{"compound": "(0 1 0) ZnBeS2 surface", "space_group": "Pna2_1, no. 33", "method": "an ML model of the study of adsorption in HSE06+D4 (starting from r2SCAN+rVV10's structures)", "E_ads of CO (HSE06+D4) [eV]": -0.60}
{"compound": "(0 0 1) Bi8Cu7S15 surface", "space_group": "Pm, no. 6", "method": "ML-RPBE", "RPBE-calculated nitrogen adsorption energy ΔE_N* [eV]": 1.49}
{"compound": "Ni2GaCu2", "space_group": "P-3m1", "system": "(0001) surface", "method": "ML-RPBE", "RPBE-calculated hydrogen adsorption energy ΔE_H* [eV]": -0.18}
{"compound": "(0 0 1) HfV2O5 surface", "space_group": "Cmcm, no. 63", "method": "ML-RPBE", "*OH adsorption energy ΔE from RPBE [eV]": -0.78}
{"compound": "(2 2 1) Ru5Ga3 surface", "space_group": "Cmmm, no. 65", "method": "ML-RPBE", "RPBE-calculated chlorine adsorption energy ΔE_Cl* [eV]": -0.86}
{"compound": "(0001) Cu2As surface", "space_group": "P-62m, no. 189", "method": "ML-DFT (r2SCAN)", "r²SCAN adsorption energy of H [eV]": -0.15}
{"compound": "(1 1 1) PbHf2O5 surface", "space_group": "P-1, no. 2", "method": "ML-RPBE", "RPBE-calculated oxygen adsorption energy ΔE_O* [eV]": 2.08}
{"compound": "(10-17) YTh3C4 surface", "space_group": "R-3m, no. 166", "method": "ML-RPBE", "RPBE-calculated carbon adsorption energy ΔE_C* [eV]": 1.53}
{"compound": "TiWGe2Si2", "space_group": "F222", "system": "(100) surface", "method": "ML-RPBE", "*OH adsorption energy ΔE from RPBE [eV]": -1.05}
{"compound": "(1 1 1) CaPb2 surface", "space_group": "Fd-3m, no. 227", "method": "ML-DFT (r2SCAN)", "r²SCAN adsorption energy of O [eV]": -0.92}
{"compound": "(3 1 -1) La2Zn2Ge surface", "space_group": "C2/m, no. 12", "method": "an ML model of the study of adsorption in HSE06+D4 (starting from r2SCAN's structures)", "adsorption energy ΔE_O calculated with HSE06+D4 [eV]": -2.55}
{"compound": "(1 0 0) Ni4AgZn4Al surface", "space_group": "P4/m, no. 83", "method": "ML-RPBE", "*CO adsorption energy ΔE from RPBE [eV]": -1.34}
{"compound": "CdZn2Te3", "space_group": "Cc", "system": "(010) surface", "method": "an ML model of the study of adsorption in HSE06 (starting from r2SCAN+rVV10's structures)", "HSE06-calculated oxygen adsorption energy ΔE_O [eV]": 2.11}
{"compound": "(1 0 4) WSn2 surface", "space_group": "P4mm, no. 99", "method": "an ML model of the study of adsorption in HSE06+D4 (starting from r2SCAN's structures)", "adsorption energy ΔE_Cl calculated with HSE06+D4 [eV]": -1.67}
{"compound": "(0 1 0) Sr8Zn2In surface", "space_group": "C2/m, no. 12", "method": "ML-RPBE", "RPBE-calculated hydrogen adsorption energy ΔE_H* [eV]": -0.62}
{"compound": "Ba5In2Sn", "space_group": "I4/mcm", "system": "(111) surface", "method": "ML-DFT (r2SCAN)", "r²SCAN adsorption energy of H [eV]": -0.67}
{"compound": "K2Hf(GaO3)2", "space_group": "R-3m", "system": "(0001) surface", "method": "an ML model of the study of adsorption in HSE06 (starting from r2SCAN's structures)", "HSE06 adsorption energy of OH [eV]": 2.07}
{"compound": "(0 1 0) CCo surface", "space_group": "Cmcm, no. 63", "method": "ML-RPBE", "RPBE-calculated oxygen adsorption energy ΔE_O* [eV]": 0.53}
{"compound": "(1 0 9) B5Fe4 surface", "space_group": "I4/mmm, no. 139", "method": "ML-DFT (r2SCAN)", "r²SCAN adsorption energy of O [eV]": -0.97}
{"compound": "(0 0 1) GaSc4 surface", "space_group": "R-3m, no. 166", "method": "ML-RPBE", "RPBE-calculated hydrogen adsorption energy ΔE_H* [eV]": -0.89}
{"compound": "(0 1 0) Ti4SnN2 surface", "space_group": "Cmcm, no. 63", "method": "ML-RPBE", "*OH adsorption energy ΔE from RPBE [eV]": -1.72}
{"compound": "(10-12) Sc2Co3Hf surface", "space_group": "P6_3/mmc, no. 194", "method": "an ML model of the study of adsorption in HSE06+D4 (starting from r2SCAN's structures)", "adsorption energy ΔE_O calculated with HSE06+D4 [eV]": -2.79}
{"compound": "(1 0 0) K2PdS2 surface", "space_group": "Immm, no. 71", "method": "an ML model of the study of adsorption in HSE06+D4 (starting from r2SCAN's structures)", "adsorption energy ΔE_S calculated with HSE06+D4 [eV]": -0.11}
{"compound": "CaZrIr4", "space_group": "F-43m", "system": "(100) surface", "method": "an ML model of the study of adsorption in HSE06+D4 (starting from r2SCAN's structures)", "adsorption energy ΔE_H calculated with HSE06+D4 [eV]": -1.10}